Rough figures, taken from calculations and perturbed at random.

Note that the approximate r2SCAN migration barrier (within the (0 0 1) plane) for Cl hopping between interstitial positions in tetragonal SnO (singly positive) is 1.02 eV.
The approximate HSE06 binding energy (positive if they attract) (between neutral defects) for the complex formed by an O vacancy and an Al atom occupying a Ti lattice site (V_O–Al_Ti) in tetragonal TiSrO3 (remark: sensitive to the host's soft mode; the perfect host can distort, which the reference lacks) is about 3.38 eV.
For a system consisting of the complex formed by a Li atom occupying an Al lattice site and a C atom occupying a N lattice site (Li_Al–C_N) in wurtzite AlN (remark: C_N–Li_Al can rearrange into a lower defect), the approximate HSE06 binding energy (positive if they attract) (between neutral defects) is about 1.6 eV.
Note on the sulfur impurity occupying silicon site 1 in plane 2, surrounded by 4 Si, at an amorphous Ti0.50Si0.50 contact on silicon (sample 14): segregation energy from the bulk with approximate r2SCAN (VASP, relaxed, k points: 4) is -2.0 eV.
[approximate r2SCAN] The energy relative to the main interface site (in place of As, in the interior of In0.5Al0.5As) for As- or P-site S at the In0.5Al0.5As-on-InP(001) interface (1.43×10¹⁴ per cm²) is about 0.09 eV.
Density functional theory with approximate dielectric-dependent hybrid + SOC puts the hole barrier from the first layer into the second for the LaAl0.25Sc0.75O3/La0.5Y0.5Al0.25Lu0.75O3 heterojunction, (001) orientation, at the in-plane lattice constant of Ba0.5Ca0.5SnO3 at -0.52 eV.
Property: segregation energy (from the interior of GaN); system: S substituting for N at the AlN/GaN(0001) heterointerface (2.85×10¹⁴ per cm²); approximate r2SCAN value: 0.12 eV.
Our approximate HSE06 estimate of the transition level above valence band (+1/-1) for As on Si's site next to Zr on Si's site in alpha-quartz SiO2 (P3221) (remark: the host may rearrange around As_Si–Zr_Si(-1)) is 3.55 eV.
This section concerns Te substituting for As at the In0.25Ga0.75As/GaAs(001) heterointerface (0.78×10¹⁴ per cm²), whose segregation energy (from the interior of In0.25Ga0.75As) in approximate r2SCAN is 0.0 eV.
For In in place of Si at the interface of GaP on Si(001) (1.69×10¹⁴ per cm²), the approximate HSE06 energy relative to the main interface site (in place of Si, in the interior of Si) is about 0.88 eV.
The value we adopt for the approximate r2SCAN unrelaxed work of separation of Lu deposited on a-ZrO2 (remark: a learned potential made the glass) is about 4.93 J/m².
